Machine-learning estimates, not calculations

Crystal & Space group & Case & Method & Migration barrier [eV] \\
\hline
zinc oxide & P6$_3$mc, hexagonal & Ag$_{\mathrm{i}}$ migration, wurtzite, q = +2 & ML-estimated HSE06 & 0.62 \\
yttrium fluoride & Pnma, orthorhombic & Sn$_{\mathrm{i}}$ migration, orthorhombic, q = 0 & ML-predicted r²SCAN & 0.74 \\
silicon carbide & F-43m, cubic & W$_{\mathrm{i}}$ migration, 3C, q = +2 & ML-estimated r²SCAN & 1.99 \\
germanium dioxide & P4$_2$/mnm, tetragonal & Cr$_{\mathrm{i}}$ migration, rutile, q = +3 & estimated HSE06 & 1.69 \\
cadmium telluride & F-43m, cubic & W$_{\mathrm{i}}$ migration, zinc-blende, q = 0 & surrogate r²SCAN & 0.87 \\
Al2O3 & R-3c & Mn migration by the interstitial mechanism, corundum, charge +2 & ML-estimated r²SCAN & 3.51 \\
C & Fd-3m & vanadium migration by the interstitial mechanism, diamond-cubic, charge -1 & ML-predicted r²SCAN & 3.44 \\
magnesium oxide & Fm-3m, cubic & Na$_{\mathrm{i}}$ migration, rock-salt, q = +1 & ML-r²SCAN & 1.09 \\
HfZrO4 & Pc & Se migration by the interstitial mechanism, ordered ferroelectric, charge 0 & estimated HSE06 & 1 \\
zinc telluride & F-43m, cubic & interstitial vanadium diffusion, zinc-blende, q = +1 & estimated r²SCAN & 0.88 \\
hafnium oxide & P2$_1$/c, monoclinic & N$_{\mathrm{i}}$ migration, monoclinic, q = +3 & ML-r²SCAN & 1.84 \\
ZnS & F-43m & Se migration by the interstitial mechanism, zinc-blende, charge 0 & ML-predicted HSE06 & 0.79 \\
Si2N2O & Cmc21 & Mn migration by the interstitial mechanism, orthorhombic, charge 0 & estimated r²SCAN & 0.46 \\
zirconium nitride & Fm-3m, cubic & N-vacancy-assisted migration of N-site Ag, rock-salt & ML-estimated r²SCAN & 3.79 \\
nickel disilicide & Fm-3m, cubic & Ni-vacancy-assisted migration of Ni-site N, fluorite-type & estimated r²SCAN & 3.03 \\
silicon & Fd-3m, cubic & Si-vacancy-assisted migration of Si-site Ta, diamond-cubic, q = +1 & ML-HSE06 & 2.12 \\
boron arsenide & F-43m, cubic & Pt$_{\mathrm{i}}$ migration, zinc-blende, q = +1 & surrogate r²SCAN & 1.09 \\
La2O3 & P-3m1 & Ag migration by the interstitial mechanism, hexagonal, charge +2 & ML-predicted r²SCAN & 1.05 \\
gallium phosphide & F-43m, cubic & Sb$_{\mathrm{i}}$ migration, zinc-blende, q = +2 & ML-estimated r²SCAN & 1.31 \\
Cu2O & Pn-3m & Hf migration by the interstitial mechanism, cuprite, charge +2 & ML-estimated r²SCAN & 0.93 \\
tantalum carbide & Fm-3m, cubic & F$_{\mathrm{i}}$ migration, rock-salt & estimated r²SCAN & 1.27 \\
WSe2 & P63/mmc & Ni migration by the interstitial mechanism, bulk 2H, charge +1 & estimated r²SCAN & 0.86 \\
gallium antimonide & F-43m, cubic & Ti$_{\mathrm{i}}$ migration, zinc-blende, q = +1 & ML-predicted r²SCAN & 1.37 \\
TaN & P-6m2 & Cr migration by the vacancy mechanism, WC-type, on N's site, paired with a vacancy of N & ML-r²SCAN & 4.7 \\
SiGe & F-43m, cubic & Ni$_{\mathrm{i}}$ migration, ordered zinc-blende, q = 0 & ML-predicted r²SCAN & 0.5 \\
aluminum arsenide & F-43m, cubic & Cu$_{\mathrm{i}}$ migration, zinc-blende, q = 0 & estimated r²SCAN & 0.4 \\
lanthanum aluminate & R-3c, rhombohedral & As$_{\mathrm{i}}$ migration, rhombohedral, q = -1 & ML-estimated r²SCAN & 0.96 \\
tungsten disulfide & P6$_3$/mmc, hexagonal & Sb$_{\mathrm{i}}$ migration, bulk 2H, q = +1 & surrogate r²SCAN & 1.14 \\
indium oxide & Ia-3, cubic & In-vacancy-assisted migration of In-site As, bixbyite, q = -1 & ML-HSE06 & 2.6 \\
silicon nitride & P6$_3$/m, hexagonal & Sb$_{\mathrm{i}}$ migration, β-phase, q = +3 & surrogate r²SCAN & 0.3 \\
ZrO2 & P42/nmc & Ge migration by the interstitial mechanism, tetragonal, charge +2 & ML-estimated r²SCAN & 1.75 \\
gallium oxide & C2/m, monoclinic & H$_{\mathrm{i}}$ migration, β-phase, q = -1 & ML-estimated HSE06 & 0.95 \\